Estimates for ideal, clean interfaces

At the ML-r2SCAN+rVV10 level, Fm-3m KF(100) on Fm-3m Be2C(111) shows a work per unit area to separate the interface into two free surfaces of 0.54 J/m^2.
According to ML-r2SCAN+rVV10, the K2S3(110)/CaIn2P2(0001) interface has a work per unit area to separate the interface into two free surfaces of 0.7 J/m^2.
According to ML-r2SCAN+rVV10, the NbC(100)/GaF3(01-12) interface (remark: this method failed a lab check: work of separation) has a work per unit area to separate the interface into two free surfaces of 0.87 J/m^2.
According to ML-r2SCAN+rVV10, the Cu3NbS4(110)/ScPtSb(110) interface has a work per unit area to separate the interface into two free surfaces of 1.16 J/m^2.
According to ML-r2SCAN+rVV10, the Ba3V2O8(0001)/K2SiF6(111) interface has a work per unit area to separate the interface into two free surfaces of 0.7 J/m^2.
At the ML-r2SCAN+rVV10 level, the CuGaSe2(101)/Ge(110) interface shows a work per unit area to separate the interface into two free surfaces of 1.08 J/m^2.
According to ML-r2SCAN+rVV10, the Ru(0001)/IrSi(011) interface has a work per unit area to separate the interface into two free surfaces of 4.11 J/m^2.
According to ML-r2SCAN+rVV10, the BeTe(100)/monoclinic Al2O3(100) interface has a work per unit area to separate the interface into two free surfaces of 0.91 J/m^2.
At the ML-r2SCAN+rVV10 level, the interface between Ga(010) and TaSi2(10−11) (remark: this method has passed no lab check, and failed one on pairs that react) shows a reversible work per unit area to separate the interface into two free surfaces of 2.35 J/m^2.
According to ML-r2SCAN+rVV10, the HfMo2(100)/Ca2Si(001) interface (remark: this method failed a lab check: work of separation) has a work per unit area to separate the interface into two free surfaces of 2.21 J/m^2.
According to ML-r2SCAN+rVV10, Fm-3m Pt(111) on P-3m1 Ho2O2Se(0001) (remark: this method failed a lab check: work of separation) has a work per unit area to separate the interface into two free surfaces of 1.36 J/m^2.
According to ML-r2SCAN+rVV10, P6/mmm SrPd5(0001) on Pm-3m Pd3Sn(111) has a work per unit area to separate the interface into two free surfaces of 3.25 J/m^2.
At the ML-r2SCAN+rVV10 level, the Ga2Te5(121)/SrHCl(001) interface shows a work per unit area to separate the interface into two free surfaces of 0.22 J/m^2.
According to ML-r2SCAN+rVV10, Pm-3m HfRu(110) on F-43m InSb(110) (remark: this method failed a lab check: work of separation) has a work per unit area to separate the interface into two free surfaces of 2.12 J/m^2.
At the ML-r2SCAN+rVV10 level, R-3m KErTe2(0001) on F-43m SiC(110) shows a work per unit area to separate the interface into two free surfaces of 0.41 J/m^2.
According to ML-r2SCAN+rVV10, the SnO2(101)/BiNbO4(010) interface has a work per unit area to separate the interface into two free surfaces of 1.36 J/m^2.
According to ML-r2SCAN+rVV10, the Rb2Te(110)/As2Se3(010) interface has a work per unit area to separate the interface into two free surfaces of 0.35 J/m^2.
At the ML-r2SCAN+rVV10 level, Fm-3m NdSe(100) on P63/mmc Ti(10-11) shows a work per unit area to separate the interface into two free surfaces of 2.08 J/m^2.
According to ML-r2SCAN+rVV10, Ag(111) on V-ended V3Si(111) (A15 structure) (remark: this method has passed no lab check, and failed one on pairs that react) has a reversible work per unit area to separate the interface into two free surfaces of 2.55 J/m^2.
At the ML-r2SCAN+rVV10 level, the Ta6S(10-1)/YIr2(110) interface shows a work per unit area to separate the interface into two free surfaces of 4.71 J/m^2.
At the ML-r2SCAN+rVV10 level, the TaB2(0001)/Ta4AlC3(0001) interface shows a work per unit area to separate the interface into two free surfaces of 6.51 J/m^2.
According to ML-r2SCAN+rVV10, I4/mcm Co2B(211) on Fm-3m TbAs(100) has a work per unit area to separate the interface into two free surfaces of 2.31 J/m^2.
According to ML-r2SCAN+rVV10, the Nb4N5(001)/ZrS(001) interface has a work per unit area to separate the interface into two free surfaces of 1.58 J/m^2.
At the ML-r2SCAN+rVV10 level, the interface between Ag(111) and PtSi(111) (remark: this method has passed no lab check, and failed one on pairs that react) shows a reversible work per unit area to separate the interface into two free surfaces of 2.1 J/m^2.